Estimates for ideal, clean interfaces

surrogate r²SCAN+rVV10 gives tetragonal Ag4SiO4 (111) covered by vacancy-ordered double perovskite Cs2ZrCl6 (110) a work of separation of 0.39 J/m². surrogate r²SCAN+rVV10 gives I41md NbAs(001) on Fm-3m NaH(100) (remark: this method failed a lab check: work of separation) a work of separation of 2.15 J/m². surrogate r²SCAN+rVV10 predicts that cementite-type Cr3C (001) covered by orthorhombic CrB (111) has a work of separation of 6.26 J/m². surrogate r²SCAN+rVV10 gives kesterite Cu2ZnSnS4 (001) covered by cubic ScSe (100) (remark: this method failed a lab check: work of separation) a work of separation of 1.56 J/m². surrogate r²SCAN+rVV10 predicts that rhombohedral RbPrSe2 (0001) covered by hexagonal SrCuAs (10-12) has a work of separation of 0.4 J/m². surrogate r²SCAN+rVV10 predicts that C2/m TiO(001) on Pm-3m LuMg(100) has a work of separation of 2.86 J/m². surrogate r²SCAN+rVV10 gives rhombohedral AgScO2 (01-12) covered by cubic RhSi (100) (remark: this method failed a lab check: work of separation) a work of separation of 1.64 J/m². surrogate r²SCAN+rVV10 gives cubic VN (100) covered by orthorhombic NbB (111) a work of separation of 3.24 J/m². surrogate r²SCAN+rVV10 gives hexagonal BeO (10-10) covered by paraelectric BaAl2O4 (10-10) a work of separation of 1.59 J/m². surrogate r²SCAN+rVV10 gives body-centered tetragonal In (001) covered by cubic Mo3Ga (100) a work of separation of 2.81 J/m². surrogate r²SCAN+rVV10 gives palmierite-type Ba3P2O8 (0001) covered by hexagonal WS2 (0001) a work of separation of 0.33 J/m². surrogate r²SCAN+rVV10 predicts that Fm-3m RbH(100) on Fd-3m ZnRh2O4(100) has a work of separation of 1.85 J/m². surrogate r²SCAN+rVV10 predicts that rhombohedral CuFeO2 (01-12) covered by TaN (10-10) [P-6m2] (remark: this method failed a lab check: work of separation) has a work of separation of 2.4 J/m². surrogate r²SCAN+rVV10 predicts that Sn(100) on B-ended MgB2(10−14) (aluminium diboride structure) (remark: this method has passed no lab check, and failed one on pairs that react) has a work of separation of 1.33 J/m². surrogate r²SCAN+rVV10 gives Fm-3m Co(111) on P63/mcm Sc5Si3(0001) a work of separation of 3.41 J/m². surrogate r²SCAN+rVV10 predicts that tetragonal Fe2B (001) covered by cubic ScS (100) has a work of separation of 2.77 J/m². surrogate r²SCAN+rVV10 gives hexagonal TlInS2 (10-12) covered by tetragonal NbPd3 (001) (remark: this method failed a lab check: work of separation) a work of separation of 2.4 J/m². surrogate r²SCAN+rVV10 predicts that α-Mg3Sb2 (0001) covered by tetragonal Na2HgO2 (001) has a work of separation of 0.84 J/m². surrogate r²SCAN+rVV10 predicts that tetragonal MoSi2 (110) covered by fcc Cu (111) has a work of separation of 3.61 J/m². surrogate r²SCAN+rVV10 gives C49 ZrSi2 (001) covered by tetragonal NbP (001) a work of separation of 3.71 J/m². surrogate r²SCAN+rVV10 gives cubic Rb2Se (111) covered by hexagonal WC (10-11) (remark: this method failed a lab check: work of separation) a work of separation of 0.47 J/m². surrogate r²SCAN+rVV10 gives I4/mmm TaNi2(112) on Pm-3m KZnF3(100) (remark: this method failed a lab check: work of separation) a work of separation of 2.25 J/m². surrogate r²SCAN+rVV10 gives tetragonal CsN3 (110) covered by hexagonal TaSi2 (0001) (remark: this method failed a lab check: work of separation) a work of separation of 0.19 J/m². surrogate r²SCAN+rVV10 gives tetragonal Sr3Ti2O7 (001) covered by L12 VIr3 (100) (remark: this method failed a lab check: work of separation) a work of separation of 2.21 J/m². surrogate r²SCAN+rVV10 predicts that tetragonal PbClF (001) covered by cubic TiN (100) (remark: this method failed a lab check: work of separation) has a work of separation of 0.64 J/m². surrogate r²SCAN+rVV10 predicts that orthorhombic Ca2SnO4 (101) covered by cubic Ca (111) (remark: this method failed a lab check: work of separation) has a work of separation of 2.03 J/m². surrogate r²SCAN+rVV10 gives hexagonal BN (0001) covered by tetragonal ZrSiS (001) (remark: this method failed a lab check: work of separation) a work of separation of 0.35 J/m². surrogate r²SCAN+rVV10 predicts that the Sc (0001)/N-terminated Ta2N (11−21) interface (remark: this method has passed no lab check, and failed one on pairs that react) has a work of separation of 3.73 J/m². surrogate r²SCAN+rVV10 predicts that wolframite InNbO4 (010) covered by antiperovskite K3AuO (110) has a work of separation of 0.44 J/m². surrogate r²SCAN+rVV10 gives the CuAu (101)/InTaO4 (−111) interface (remark: this method failed a lab check: a work of adhesion's change between two substrates) a work of separation of 0.96 J/m². surrogate r²SCAN+rVV10 predicts that P43212 Y2Ge2O7(001) on C2/m HgCdO2(11-1) has a work of separation of 1.3 J/m². surrogate r²SCAN+rVV10 gives bcc V (110) covered by tetragonal Hf3Ge2 (100) a work of separation of 3.72 J/m².